Surrogate-model predictions for real and hypothetical materials (not first-principles results).

With ML-r2SCAN, we obtain for the (001) surface of PtVSbS6 in P-1 (from the bulk band edges) an ionization potential of 5.93 eV. Calculations on Pa₂O₂Se₂S in R3̄m with ML-r²SCAN+rVV10 yield an effective mass of holes of 0.80 m_0. Calculations on K₆Rb₄Si₅Ag₁₀S₂₀ in Fddd with ML-r2SCAN yield a formation energy per atom of -0.93 eV per atom. Calculations on Ca₂ZrS₄ in C2/m with ML-HSE06 yield a formation energy per atom of -2.03 eV per atom. Calculations on BiF5 in P21 with ML-r²SCAN+U+rVV10 yield a G of 13.8 GPa. Calculations on β-Al₀.₅In₀.₂₅Ga₁.₂₅O₃/β-Al₁.₂₅In₀.₅Ga₀.₂₅O₃ grown on β-Al₀.₇₅Ga₁.₂₅O₃(001) with an ML model of a dielectric-dependent hybrid + SOC (remark: this method failed a lab check) yield a valence band offset (β-Al₀.₅In₀.₂₅Ga₁.₂₅O₃ relative to β-Al₁.₂₅In₀.₅Ga₀.₂₅O₃) of 0.14 eV. Calculations on P4₁2₁2 SiO₂(001) on R3̄m Ba₂NF(101̄4) with ML-r²SCAN+rVV10 (remark: this method failed a lab check) yield a work per unit area to separate the interface into two free surfaces of 2.19 J/m². With ML-r2SCAN, we obtain for a neutral W vacancy in Cs3Al3Mo4W2O24 in Cmcm (W-rich) an E_form of 13.89 eV. With ML-r2SCAN, we obtain for the (10-11) surface of Sc6MoN7 in R-3 a r²SCAN adsorption energy of F of -2.66 eV. With ML-r²SCAN with hybrid band edges, we obtain for a-Zr₀.₇Ta₀.₃O₂.₁₅/4H-SiC (remark: a learned potential made the glass; this method failed a lab check) a conduction band offset (Zr₀.₇Ta₀.₃O₂.₁₅ relative to 4H-SiC) of 0.31 eV. Calculations on GaSb/Al0.9375Ga0.0625Sb on In0.1875Al0.8125Sb(001) with ML-HSE06 + SOC (remark: this method failed a lab check) yield a conduction band offset (Al₀.₉₃₇₅Ga₀.₀₆₂₅Sb relative to GaSb) of 0.59 eV. With ML-r²SCAN+rVV10, we obtain for R3̄m PtCoO₂(0001) on P3̄m1 CaMg₂Sb₂(0001) (remark: this method failed a lab check) a work per unit area to separate the interface into two free surfaces of 3.48 J/m². Calculations on the (100) facet of Zr₇Be₄Ru₂C₃N₂ in Immm with ML-r2SCAN yield a γ_surf of 2.16 J/m². Calculations on YScAl2InAg3Se9 in P-1 with ML-r²SCAN+rVV10 yield an effective mass of holes of 1.01 m_0. With ML-r²SCAN+rVV10, we obtain for Li₂₇Ag₉C₃₄ in Cm a formation energy per atom of -0.04 eV per atom. Calculations on Eu on a β-Ga₂O₃(001) substrate with ML-r²SCAN with HSE06 band edges (remark: this method failed a lab check) yield a φ_Bn of -0.11 eV. With ML-r2SCAN, we obtain for non-crystalline Co₆₀Fe₂₈B₉Nb₃ (remark: a learned potential made the glass) an E_form of 0.06 eV per atom. With ML-r2SCAN, we obtain for the (101) surface of LaRuGe in I4/mmm a WF of 3.22 eV. Calculations on CdS₀.₃₇₅Se₀.₅₆₂₅Te₀.₀₆₂₅/Hg₀.₂₅Cd₀.₆₂₅Mg₀.₁₂₅Te grown on CdTe(001) with ML-HSE06 + SOC (remark: this method failed a lab check) yield a valence band offset (CdS₀.₃₇₅Se₀.₅₆₂₅Te₀.₀₆₂₅ relative to Hg₀.₂₅Cd₀.₆₂₅Mg₀.₁₂₅Te) of -0.46 eV. With ML-r²SCAN+rVV10 with HSE06 band edges, we obtain for 1L BiOBr in contact with Rh(110) (remark: this method failed a lab check) a φ_Bn of -0.42 eV. With ML-r²SCAN with HSE06 band edges, we obtain for a substitutional chlorine impurity at the oxygen site in MgZnO₂ in Pmc2₁ (remark: further charges may be stable) a transition level ε(+1/0) measured from the VBM of 3.79 eV. With ML-r2SCAN, we obtain for glassy Si₀.₄₇Al₀.₄₅Sc₀.₀₈O₀.₉₆N₀.₅₁₇ (remark: a learned potential made the glass) an E_form of -2.35 eV per atom. Calculations on La4Sc2Ti3Ni9Ge12 in P-4m2 with ML-r2SCAN yield a G of 64 GPa. Calculations on KMn3Tl2In3Cl18 in R3m with ML-r²SCAN+U+rVV10 yield an effective mass of holes of 6.5 m_0.